Q: What does ML-r2SCAN+rVV10 give for glassy 43.9Ga2O3-56.1ZnO (mol%) (remark: a learned potential made the glass)?
A: The modulus of elasticity in tension is 100 GPa.

Task: estimate the ML-r2SCAN+rVV10 result for glassy Sb4Te68Se28 (remark: a learned potential made the glass).
Answer: modulus of elasticity in tension 18 GPa

Task: estimate the ML-r2SCAN+rVV10 result for glassy 61HfO2-21ZrO2-18SiO2 (mol%) (remark: a learned potential made the glass).
Answer: modulus of elasticity in tension 130 GPa

Task: estimate the ML-r2SCAN+rVV10 result for amorphous W49Ta41Hf10 oxide (remark: a learned potential made the glass).
Answer: modulus of elasticity in tension 55 GPa

Q: What does ML-r2SCAN+rVV10 give for glassy 75BaO-14.4Y2O3-10.6Al2O3 (mol%) (remark: a learned potential made the glass)?
A: The modulus of elasticity in tension is 53 GPa.

Q: What does ML-r2SCAN+rVV10 give for glassy 26.9Y2O3-26.9Ta2O5-46.2TiO2 (mol%) (remark: a learned potential made the glass)?
A: The modulus of elasticity in tension is 109 GPa.

Q: What does ML-r2SCAN+rVV10 give for glassy 91.3SiO2-8.7Ta2O5 (mol%) (remark: a learned potential made the glass)?
A: The modulus of elasticity in tension is 66 GPa.

Q: What does ML-r2SCAN+rVV10 give for glassy MgO0.632N0.246 (remark: a learned potential made the glass)?
A: The modulus of elasticity in tension is 115 GPa.

Q: What does ML-r2SCAN+rVV10 give for amorphous Al79Si21 oxynitride with 27% N (remark: a learned potential made the glass)?
A: The modulus of elasticity in tension is 171 GPa.

Q: What does ML-r2SCAN+rVV10 give for amorphous Ta86Ti14 oxide (remark: a learned potential made the glass)?
A: The modulus of elasticity in tension is 94 GPa.

Task: estimate the ML-r2SCAN+rVV10 result for amorphous Hf37B29La20Si14 oxide (remark: a learned potential made the glass).
Answer: modulus of elasticity in tension 90 GPa

Q: What does ML-r2SCAN+rVV10 give for glassy Si61C22O7N10 (mass density 2.199 g cm⁻³) (remark: a learned potential made the glass)?
A: The modulus of elasticity in tension is 119 GPa.

Task: estimate the ML-r2SCAN+rVV10 result for glassy 36.8In2O3-61.1SiO2-2.1Y2O3 (mol%) (remark: a learned potential made the glass).
Answer: modulus of elasticity in tension 88 GPa

Task: estimate the ML-r2SCAN+rVV10 result for glassy Si19S81 (remark: a learned potential made the glass).
Answer: modulus of elasticity in tension 11 GPa

Q: What does ML-r2SCAN+rVV10 give for amorphous Al52S48 oxynitride with 50% N (remark: a learned potential made the glass)?
A: The modulus of elasticity in tension is 136 GPa.

Q: What does ML-r2SCAN+rVV10 give for amorphous Al53Cu26Ti21 oxide (remark: a learned potential made the glass)?
A: The modulus of elasticity in tension is 128 GPa.

Q: What does ML-r2SCAN+rVV10 give for amorphous Zr83Zn8Al6Nb3 oxide (remark: a learned potential made the glass)?
A: The modulus of elasticity in tension is 137 GPa.

Q: What does ML-r2SCAN+rVV10 give for glassy W33Pb21Te46 (remark: a learned potential made the glass)?
A: The modulus of elasticity in tension is 36 GPa.

Q: What does ML-r2SCAN+rVV10 give for glassy 53Nb2O5-47Y2O3 (mol%) (remark: a learned potential made the glass)?
A: The modulus of elasticity in tension is 96 GPa.

Task: estimate the ML-r2SCAN+rVV10 result for glassy Ge39Sb19Se42 (remark: a learned potential made the glass).
Answer: modulus of elasticity in tension 31 GPa

Q: What does ML-r2SCAN+rVV10 give for glassy 92.5WO3-4.8Bi2O3-2.7Lu2O3 (mol%) (remark: a learned potential made the glass)?
A: The modulus of elasticity in tension is 38 GPa.

Q: What does ML-r2SCAN+rVV10 give for glassy Si0.84Zr0.16O0.687N0.875 (remark: a learned potential made the glass)?
A: The modulus of elasticity in tension is 161 GPa.

Task: estimate the ML-DFT-r2SCAN result for glassy La39P43Ti10B8 (remark: a learned potential made the glass; the modulus is about 15% above a fully relaxed glass's).
Answer: modulus of elasticity in tension 64 GPa

Task: estimate the ML-r2SCAN+rVV10 result for glassy 62.6Ta2O5-14.6MgO-13BaO-9.8HfO2 (mol%) (remark: a learned potential made the glass).
Answer: modulus of elasticity in tension 90 GPa

Q: What does ML-r2SCAN+rVV10 give for glassy Ge25Si4S41Te30 (remark: a learned potential made the glass)?
A: The modulus of elasticity in tension is 18 GPa.

Task: estimate the ML-r2SCAN+rVV10 result for glassy 76HfO2-24BaO (mol%) (remark: a learned potential made the glass).
Answer: modulus of elasticity in tension 101 GPa

Task: estimate the ML-r2SCAN+rVV10 result for glassy 39.3In2O3-43SiO2-8.9Ga2O3-8.9TiO2 (mol%) (remark: a learned potential made the glass).
Answer: modulus of elasticity in tension 95 GPa

Q: What does ML-r2SCAN+rVV10 give for amorphous Ge29Sb41Se30 (remark: a learned potential made the glass)?
A: The modulus of elasticity in tension is 32 GPa.

Q: What does ML-r2SCAN+rVV10 give for glassy 81.7SiO2-18.3Y2O3 (mol%) (remark: a learned potential made the glass)?
A: The modulus of elasticity in tension is 79 GPa.

Task: estimate the ML-r2SCAN+rVV10 result for amorphous Hf44Si28Ti28 oxide (remark: a learned potential made the glass).
Answer: modulus of elasticity in tension 110 GPa

Task: estimate the ML-DFT-r2SCAN result for glassy P51Fe26Ge23 (remark: a learned potential made the glass; the modulus is about 15% above a fully relaxed glass's).
Answer: modulus of elasticity in tension 106 GPa

Q: What does ML-r2SCAN+rVV10 give for amorphous Ir74P18Al8 oxide (remark: a learned potential made the glass)?
A: The modulus of elasticity in tension is 78 GPa.